Estimates, from a fitted model

For each compound: ML-estimated formation enthalpy [eV/atom]; ML-estimated polycrystalline Young's modulus [GPa]; ML-estimated volume per atom [Å³]; ML-estimated melting point [kelvins]
FeGa4Sm, -0.44 140 17.46 1300
Ag2Ge [#15], 0.06 68 17.39 820
O6Ru2Zr, -1.9 227 10.93 1800
Al3Au5, -0.36 96 16.23 1100
BaCuIn2S5, -1.1 61 23.7 1300
Cr2FeO, -0.8 206 10.95 1700
HfAl0.7Zn2.3, -0.36 164 16.43 1400
Ca2F2O3Pb, -2.8 108 13.74 1600